Estimates, from a fitted model

For each compound: ML-estimated band gap [eV]; ML-estimated incompressibility [gigapascals]; ML-estimated heat conductivity [W/(m K)]
K2SiHgTe4 | 1.40 18.3 0.54
Ba2As1.51Bi0.49Se5 | 1.25 32.5 0.47
Ag2BaP2O6 | 3.65 55 0.9
RbFe(MoS4)2 | 1.30 19.6 2.0
Cs3B0.94As2Ga0.06 | 1.78 13.7 0.74
Mo0.02W0.98O3 | 2.76 112 7.3
Cu0.79Ag0.21In5S8 | 1.38 67 2.7
CuAl0.46Ga0.54O2 | 2.82 189 5.5